Surrogate-model predictions

formula  method  remark  work of separation [J/m²]
hexagonal WN(10-10) deposited on cubic HfRu(110)  ML-r2SCAN+rVV10  -  3.1
Fm-3m TiN(100) on Im-3m Na(110)  ML-r2SCAN+rVV10  -  0.5
P-3m1 Ag2F(10-10) on Fm-3m BaSe(100)  ML-r2SCAN+rVV10  this method failed a lab check: work of separation  1.1
monoclinic Co2Al9(101) deposited on fcc Au(110)  ML-r2SCAN+rVV10  -  3.1
cubic FeCo(110) deposited on orthorhombic BaCO3(001)  ML-r2SCAN+rVV10  this method failed a lab check: work of separation  0.4
R-3m RbErO2(10-14) on P21/c Ba2TiO4(10-1)  ML-r2SCAN+rVV10  -  1
Cmcm BaPd(010) on Pm-3m NdZn(110)  ML-r2SCAN+rVV10  -  1.1
fcc Cu(110) deposited on cubic TbHg(111)  ML-r2SCAN+rVV10  -  2.7
orthorhombic NbB(111) deposited on hexagonal Ru(0001)  ML-r2SCAN+rVV10  -  5.4
I-42d AgGaS2(101) on Pa-3 PtAs2(110)  ML-r2SCAN+rVV10  -  1
hexagonal Ru(0001) deposited on cubic CoAl(110)  ML-r2SCAN+rVV10  -  5
pyrite-type PdSb2(110) deposited on cubic YH2(111)  ML-r2SCAN+rVV10  -  1.6
tetragonal LaCuOSe(102) deposited on half-Heusler NbFeSb(110)  ML-r2SCAN+rVV10  -  1.4
orthorhombic LiB3O5(100) deposited on orthorhombic ScAlO3(001)  ML-r2SCAN+rVV10  -  2.2
P63/mmc Ti(10-11) on R-3c InBO3(10-14)  ML-r2SCAN+rVV10  this method failed a lab check: work of separation  3.3
Pm-3n Nb3Au(100) on P63/mmc Lu(0001)  ML-r2SCAN+rVV10  -  3.5